Surrogate-model predictions

Task: estimate the estimated r2SCAN+rVV10 result for the CoSi2(111) [Fm-3m]/NbN(100) [Fm-3m] interface.
Answer: work of separation 2.29 J m⁻²

Q: What does estimated r2SCAN+rVV10 give for the Ni3Si(111) [Pm-3m]/Ti(0001) [P63/mmc] interface?
A: The work of separation is 5.18 J m⁻².

Q: What does estimated r2SCAN+rVV10 give for the Nb6C5(11-1) [C2/m]/NbIr(101) [P4/mmm] interface?
A: The work of separation is 3.74 J m⁻².

Task: estimate the estimated r2SCAN+rVV10 result for Fm-3m ZrC(100) on Fm-3m NiO(100) (remark: this method failed a lab check: work of separation).
Answer: work of separation 1.33 J m⁻²

Q: What does estimated r2SCAN+rVV10 give for I-43d Bi4Ge3O12(110) on F-43m ZnTe(110)?
A: The work of separation is 0.48 J m⁻².

Q: What does estimated r2SCAN+rVV10 give for the AuZn(110) [Pm-3m]/Cu3Au(110) [Pm-3m] interface?
A: The work of separation is 2.66 J m⁻².

Q: What does estimated r2SCAN+rVV10 give for the Hf3AlN(021) [Cmcm]/W(100) [Pm-3n] interface?
A: The work of separation is 5.24 J m⁻².

Q: What does estimated r2SCAN+rVV10 give for F-43m Li2AgSb(110) on Fm-3m RbCl(110)?
A: The work of separation is 0.57 J m⁻².

Task: estimate the estimated r2SCAN+rVV10 result for the ThN(100) [Fm-3m]/Cs(110) [Im-3m] interface.
Answer: work of separation 0.33 J m⁻²

Q: What does estimated r2SCAN+rVV10 give for the TbHg(110) [Pm-3m]/K2HgO2(001) [I4/mmm] interface (remark: this method failed a lab check: work of separation)?
A: The work of separation is 1.56 J m⁻².

Task: estimate the estimated r2SCAN+rVV10 result for I4/mmm HfH2(112) on I4/mmm TiAl3(101).
Answer: work of separation 3.04 J m⁻²

Q: What does estimated r2SCAN+rVV10 give for Pm-3m BaNbO3(110) on P63/mmc Mg(0001)?
A: The work of separation is 0.94 J m⁻².

Q: What does estimated r2SCAN+rVV10 give for the Pt(111) [Fm-3m]/TiSe(10-10) [P63/mmc] interface?
A: The work of separation is 3.42 J m⁻².

Q: What does estimated r2SCAN+rVV10 give for Sn(100) on GeO2(100) (rutile structure) (remark: this method failed a lab check: a work of adhesion's change between two substrates)?
A: The work of separation is 0.44 J m⁻².

Task: estimate the estimated r2SCAN+rVV10 result for the LuPd(110) [Pm-3m]/Zn2PN3(100) [Cmc21] interface (remark: this method failed a lab check: work of separation).
Answer: work of separation 1.93 J m⁻²

Q: What does estimated r2SCAN+rVV10 give for Immm V3B4(001) on F-43m Li2AgSb(100) (remark: this method failed a lab check: work of separation)?
A: The work of separation is 2.35 J m⁻².

Q: What does estimated r2SCAN+rVV10 give for Y(0001) on a TiSi2(010) (C49 type) substrate (remark: this method has passed no lab check, and failed one on pairs that react)?
A: The work of separation is 3.03 J m⁻².

Task: estimate the estimated r2SCAN+rVV10 result for the Ag3Sn(021) [Pmmn]/BaAg2(011) [Imma] interface.
Answer: work of separation 1.35 J m⁻²

Task: estimate the estimated r2SCAN+rVV10 result for I4/mcm Ta2Ni(110) on Im-3m Nb(110).
Answer: work of separation 4.81 J m⁻²

Q: What does estimated r2SCAN+rVV10 give for the Ca2SiO4(100) [Pnma]/SrNiF6(11-20) [R-3m] interface?
A: The work of separation is 0.9 J m⁻².

Q: What does estimated r2SCAN+rVV10 give for the NiS(02-21) [R3m]/YN(100) [Fm-3m] interface (remark: this method failed a lab check: work of separation)?
A: The work of separation is 1.36 J m⁻².

Q: What does estimated r2SCAN+rVV10 give for P3121 BaZnO2(01-12) on Fm-3m RbH(100)?
A: The work of separation is 0.68 J m⁻².

Q: What does estimated r2SCAN+rVV10 give for the MgF2(100) [P42/mnm]/AlP(110) [F-43m] interface?
A: The work of separation is 1.04 J m⁻².

Q: What does estimated r2SCAN+rVV10 give for the Ti2O(0001) [P-3m1]/V3B4(001) [Immm] interface?
A: The work of separation is 5.06 J m⁻².

Q: What does estimated r2SCAN+rVV10 give for the KLaO2(0001) [R-3m]/MgPSe3(0001) [R-3] interface?
A: The work of separation is 0.25 J m⁻².

Q: What does estimated r2SCAN+rVV10 give for the Ti5Se4(110) [I4/m]/Cr3C2(001) [Pnma] interface?
A: The work of separation is 2.28 J m⁻².

Task: estimate the estimated r2SCAN+rVV10 result for the WC(10-11) [P-6m2]/Mo3Al2C(110) [P4132] interface.
Answer: work of separation 4.26 J m⁻²

Q: What does estimated r2SCAN+rVV10 give for the HoHg(110) [Pm-3m]/ZnTe(110) [F-43m] interface (remark: this method failed a lab check: work of separation)?
A: The work of separation is 1.33 J m⁻².

Task: estimate the estimated r2SCAN+rVV10 result for the YGa2(11-20) [P6/mmm]/Hf2Ge(211) [I4/mcm] interface.
Answer: work of separation 2.81 J m⁻²

Task: estimate the estimated r2SCAN+rVV10 result for the CoAl(111) [Pm-3m]/Nb5Se4(110) [I4/m] interface.
Answer: work of separation 2.41 J m⁻²

Q: What does estimated r2SCAN+rVV10 give for the Ca2Ta2O7(100) [Fd-3m]/MgSiN2(010) [Pna21] interface?
A: The work of separation is 1.49 J m⁻².

Task: estimate the estimated r2SCAN+rVV10 result for the Zr5Si3(10-11) [P63/mcm]/TlBiS2(10-14) [R-3m] interface (remark: this method failed a lab check: work of separation).
Answer: work of separation 2.76 J m⁻²